{"compound": "Mg₂RhH₄", "space_group": "Immm, No. 71", "method": "ML-r²SCAN", "ρ(300 K) [uOhm cm]": 14.4}
{"compound": "Mg(0001) on SrMoO4(112) (scheelite structure)", "method": "ML-r2SCAN+rVV10 with HSE06 band edges", "n-type barrier height [eV]": 0.51}